NiAg3Te5Se4 (130) (Cmcm) by ML-r2SCAN+rVV10 → work function 5.06 eV